Neural-network predictions for real and hypothetical materials.

rhombohedral Co₂HgO₃ [No. 166], vacancy on the O sublattice (V_O) by ML-HSE06 (remark: further charges may be stable) => (+/0) defect level above the top of the valence band 0.79 eV
tetragonal AlGaMgTe₄ [No. 125], Cr dopant on an Al site (Cr_Al) by ML-HSE06 (remark: further charges may be stable) => (+/0) defect level above the top of the valence band 0.07 eV
BeAs2 [C2/c], As vacancy by ML-HSE06 (remark: further charges may be stable) => (+/0) defect level above the top of the valence band 0.37 eV
monoclinic AlCuF₆ [No. 4], Mg dopant on a Cu site (Mg_Cu) by ML-DD-RSH-CAM (remark: further charges may be stable) => (+/0) defect level above the top of the valence band 1.65 eV
monoclinic AsO₃Tl [No. 4], N dopant on an O site (N_O) by ML-r2SCAN with HSE06 band edges (remark: further charges may be stable) => (+/0) defect level above the top of the valence band 0.91 eV
rhombohedral lithium hexafluoroantimonate (LiSbF₆) [No. 148], S dopant on a F site (S_F) by ML-HSE06 (remark: further charges may be stable) => (+/0) defect level above the top of the valence band 3.70 eV
hexagonal indium phosphide (InP) [No. 186], In self-interstitial (Inᵢ) by ML-r2SCAN+rVV10 with HSE06 band edges (remark: further charges may be stable) => (+/0) defect level above the top of the valence band 1.47 eV
monoclinic K₃O₃SV [No. 11], Ba dopant on a K site (Ba_K) by ML-HSE06 (remark: further charges may be stable) => (+/0) defect level above the top of the valence band 3.43 eV
cubic O₁₂Sc₅Y₃ [No. 230], Sc-on-Y antisite (Sc_Y) by ML-HSE06 (remark: further charges may be stable) => (+/0) defect level above the top of the valence band 0.71 eV
FeGaO3 [Cm], O vacancy by ML-HSE06 (remark: further charges may be stable) => (+/0) defect level above the top of the valence band 2.32 eV
tetragonal MgPSbSn [No. 122], Sn-on-Sb antisite (Sn_Sb) by ML-HSE06 (remark: further charges may be stable) => (+/0) defect level above the top of the valence band 0.12 eV
cubic barium oxide (BaO) [No. 225], Li interstitial (Liᵢ) by ML-r2SCAN with HSE06 band edges (remark: further charges may be stable) => (+/0) defect level above the top of the valence band 3.32 eV
rhombohedral CN₂OSr₂ [No. 166], Te dopant on an O site (Te_O) by ML-HSE06 (remark: further charges may be stable) => (+/0) defect level above the top of the valence band 0.94 eV
trigonal Pd₃S₈Sb₂ [No. 164], S self-interstitial (Sᵢ) by ML-r2SCAN+rVV10 with HSE06 band edges (remark: further charges may be stable) => (+/0) defect level above the top of the valence band 0.65 eV
monoclinic BaO₉TeW₂ [No. 4], H interstitial (Hᵢ) by ML-HSE06 (remark: further charges may be stable) => (+/0) defect level above the top of the valence band 3.51 eV
cubic Cd₇MgTe₈ [No. 216], Tb dopant on a Cd site (Tb_Cd) by ML-r2SCAN+rVV10 with HSE06 band edges (remark: further charges may be stable; 4f levels left out) => (+/0) defect level above the top of the valence band 1.77 eV
wurtzite-stannite Cu₂MgSe₄Si, Al dopant on a Mg site (Al_Mg) by ML-HSE06 (remark: further charges may be stable) => (+/0) defect level above the top of the valence band 1.92 eV
cubic HgMg₃Te₄ [No. 215], Te-on-Hg antisite (Te_Hg) by ML-HSE06 (remark: further charges may be stable) => (+/0) defect level above the top of the valence band 0.66 eV
PtS2 [R-3m], F on S's site by ML-HSE06 (remark: further charges may be stable) => (+/0) defect level above the top of the valence band 1.00 eV
orthorhombic BaGe₄Rh₂S₆ [No. 61], Cl dopant on a S site (Cl_S) by ML-DD-RSH-CAM (remark: further charges may be stable) => (+/0) defect level above the top of the valence band 1.80 eV
Ca2SiO4 [Pnma], Li on Ca's site by ML-DD-RSH-CAM (remark: further charges may be stable) => (+/0) defect level above the top of the valence band 1.36 eV
monoclinic tellurium dioxide (TeO₂) [No. 11], S dopant on an O site (S_O) by ML-r2SCAN with HSE06 band edges (remark: further charges may be stable) => (+/0) defect level above the top of the valence band 1.05 eV
Ca4GeS5 [C2/m], Bi on Ge's site by ML-r2SCAN with HSE06 band edges (remark: further charges may be stable) => (+/0) defect level above the top of the valence band 2.27 eV
orthorhombic CaCo₂O₄ [No. 62], Y dopant on a Ca site (Y_Ca) by ML-HSE06 (remark: further charges may be stable) => (+/0) defect level above the top of the valence band 2.48 eV